Machine-learning estimates for materials that may not exist.

With ML-r²SCAN, we obtain for the dilute limit of Sb doping in lanthanum (La) (P6/mmm, #191) a heat of solution from its element of -2.5 eV.
Calculations on a dilute Mn solute in Cu (Fm-3m) with ML-r²SCAN yield a heat of solution from its element of 0.2 eV.
Calculations on the dilute limit of Ni doping in titanium (Ti) (Im-3m, #229) with ML-r²SCAN yield a heat of solution from its element of -0.2 eV.
Calculations on a dilute Pd solute in Sn (Fm-3m) with ML-r²SCAN yield a heat of solution from its element of -0.4 eV.
Calculations on a dilute Fe solute in Rh (Fm-3m) with ML-r²SCAN yield a heat of solution from its element of -0.4 eV.
Calculations on the dilute limit of Sr doping in tungsten (W) with ML-r²SCAN yield a heat of solution from its element of 6.3 eV.
With ML-r2SCAN+rVV10, we obtain for the dilute limit of Mn doping in bismuth (Bi) (C2/m, #12) a heat of solution from its element of 0.7 eV.
Calculations on the dilute limit of Rh doping in silver (Ag) (Fd-3m, #227) with ML-r²SCAN yield a heat of solution from its element of 0.8 eV.
With ML-r2SCAN+rVV10, we obtain for the dilute limit of Ge doping in antimony (Sb) (R-3m, #166) a heat of solution from its element of 0.3 eV.
Calculations on a dilute S solute in Mo (Im-3m) with ML-r²SCAN yield a heat of solution from its element of 1.2 eV.